Task: estimate the ML-DFT-r2SCAN result for CuGe12Si16P3 [P1].
Answer: high-frequency dielectric constant 15.1

Task: estimate the ML-DFT-r2SCAN result for tetragonal cesium tetrafluoroaurate [I4/mcm].
Answer: high-frequency dielectric constant 2.32

Task: estimate the ML-r2SCAN and r2SCAN+rVV10 result for triclinic CoGa3Er3Se4S6 [P-1].
Answer: high-frequency dielectric constant 6.76

Q: What does ML-DFT-HSE06 give for rhombohedral YSc3O6 [R-3]?
A: The high-frequency dielectric constant is 3.77.